Estimates for ideal, clean interfaces

## CoPt (100)/Hf2Te (001)
estimated r²SCAN+rVV10 results
work of separation: 2.87 J/m²

## Sb2Te2Se (0001)/manganese telluride (0001)
estimated r²SCAN+rVV10 results
work of separation: 0.32 J/m²

## Fm-3m Rh(111) on Pm-3n W(111)
estimated r²SCAN+rVV10 results
work of separation: 5.82 J/m²

## Fm-3m ThP(100) on Pnma IrGe(011)
estimated r²SCAN+rVV10 results
work of separation: 1.98 J/m²